compound & space group & system & functional & remark & (−/0) level relative to the valence band maximum [eV] \\
\hline
NbAl3Mg3Si2O14 & P321 & point defect Co_Al & ML-r²SCAN with HSE06 band edges & further charges may be stable & 3.2 \\
Ga2NbSiF9 & Pnnm & point defect F_i & ML-r²SCAN with HSE06 band edges & further charges may be stable & 1.2 \\
KCuO2 & P6_3/mmc & point defect N_O & ML-HSE06 & further charges may be stable & 2.5 \\
In2Sr2O5 & C2/m & point defect Li_Sr & ML-r²SCAN with HSE06 band edges & further charges may be stable & 1.0 \\
Ge10Te4S13 & Cm & point defect Ge_Te & ML-HSE06 & further charges may be stable & 1.0 \\
InF3 & Cmcm & F vacancy & ML-DD-RSH-CAM & further charges may be stable & 8.5 \\
GaF3 & Pnma & Ca on Ga's site & ML-r²SCAN with HSE06 band edges & further charges may be stable & 2.8 \\
LuSe2 & Pnma & point defect N_Se & ML-HSE06 & further charges may be stable & 0.1 \\
Sr2P2S6 & P2_1/c & point defect O_S & ML-r²SCAN with HSE06 band edges & further charges may be stable & 3.8 \\
KAsTe & R-3m & point defect H_i & ML-HSE06 & further charges may be stable & 0.7 \\
SrAu2O4 & I41/a & N on O's site & ML-r²SCAN with HSE06 band edges & further charges may be stable & 2.6 \\
BiBaSbO6 & P-31c & point defect Cl_O & ML-HSE06 & further charges may be stable & 2.8 \\
ZrTlRbS3 & P2_1/m & point defect Vac_Zr & ML-HSE06 & further charges may be stable & 0.4 \\
ZnGeO3 & R-3 & In on Ge's site & ML-HSE06 & further charges may be stable & 0.7 \\
PdF4 & Fdd2 & point defect S_F & ML-DD-RSH-CAM & further charges may be stable & 4.4 \\
RbSi3S3 & Pnma & point defect Vac_Si & ML-HSE06 & further charges may be stable & 1.1 \\
NbDySr2O6 & P2_1/c & vanadium at the niobium position & ML-HSE06 & further charges may be stable; 4f levels left out & 2.8 \\
SrSO4 & Pnma & point defect N_O & ML-HSE06 & further charges may be stable & 2.7 \\
SnBeAg2Se4 & I-4 & point defect Sn_Se & ML-HSE06 & further charges may be stable & 1.2 \\
WLi4S5 & P-1 & point defect Vac_W & ML-r²SCAN with HSE06 band edges & further charges may be stable & 1.3 \\
CdCu2SiTe2Se2 & Fmm2 & point defect Al_Si & ML-HSE06 & further charges may be stable & 0.0 \\
MgSiP2 & I-42d & point defect P_i & ML-HSE06 & further charges may be stable & 1.4 \\
AlAgSiS4 & I-4 & point defect Al_Si & ML-DD-RSH-CAM & further charges may be stable & 1.0 \\
SiC & P6_3mc & point defect P_C & ML-r²SCAN with HSE06 band edges & further charges may be stable & 3.2 \\
zinc blende MgS & - & point defect F_S & ML-HSE06 & further charges may be stable & 3.9 \\
CaSc2Si3O10 & P21/m & Ca on Sc's site & ML-DD-RSH-CAM & further charges may be stable & 2.2 \\
WSe2 & R3m & point defect W_Se & ML-HSE06 & further charges may be stable & 1.0 \\
TiSiO4 & I4_1/amd & point defect Nb_Ti & ML-HSE06 & further charges may be stable & 4.7 \\
TiPbLi2O4 & Pmn2_1 & point defect Li_Ti & ML-r²SCAN with HSE06 band edges & further charges may be stable & 1.3 \\
Al3ScC3 & P6_3/mmc & point defect Mg_Sc & ML-r²SCAN with HSE06 band edges & further charges may be stable & 0.0 \\
NbBaSbO6 & P-31c & point defect W_Nb & ML-r²SCAN with HSE06 band edges & further charges may be stable & 4.0 \\